Surrogate-model predictions

Compound  Symmetry  System  Method  Result
HfO2  Pca21  N on O's site next to Se on O's site  ML-estimated HSE  binding energy E_b (neutral defects, positive if bound) 0.43 eV
4H-silicon carbide  -  Ga–Se complex (Ga_Si–Se_C)  ML-HSE  binding energy E_b (Fermi energy at mid-gap, positive if bound) 1.38 eV